ML-r2SCAN+rVV10 predicts that AlF6Ta (R-3, #148) has a predicted lowest direct bandgap of 1.2 eV.
ML-r2SCAN+rVV10 predicts that CdO6PdSn2 (Cmmm, #65) has a predicted lowest direct bandgap of 0.7 eV.
ML-r2SCAN+U gives CdNp2O8Zn (Cmm2, #35) a predicted lowest direct bandgap of 1.7 eV.
ML-r2SCAN+rVV10 predicts that C9H3YO6 (P4322, #95) has a predicted lowest direct bandgap of 3.8 eV.